Machine-learning estimates, not calculations

Q: What does surrogate HSE06 give for K_Hf–Nb_Hf in baddeleyite-type HfO2?
A: The association energy (energy cost of separating the pair) for K_Hf⁺¹ + Nb_Hf⁺¹ ⇌ (K_Hf–Nb_Hf)⁺² is 0.07 eV.

Q: What does ML-predicted HSE06 give for Hf_Ga–P_N in wurtzite GaN?
A: The association energy (energy cost of separating the pair) for p-type limit, EF = Ev is -0.38 eV.

Q: What does surrogate HSE06 give for Be_i–N_i in diamond cubic Si [Fd-3m]?
A: The association energy (energy cost of separating the pair) for Be_i⁰ + N_i⁺¹ ⇌ (Be_i–N_i)⁺¹ is 2.39 eV.

Q: What does ML-estimated HSE06 give for F_i–N_i in 4H-SiC?
A: The association energy (energy cost of separating the pair) for F_i⁺¹ + N_i⁺¹ ⇌ (F_i–N_i)⁺² is 1.7 eV.